Estimated by a model fitted to DFT

Compound  Space group  System  Method  Result
SiC  P63mc  vanadium migration by the interstitial mechanism, 4H, charge +2  estimated r2SCAN meta-GGA  migration barrier 3.07 eV
polar orthorhombic HfO2  -  Cr in interstitial configuration with charge +2  ML-r2SCAN  migration energy 2.64 eV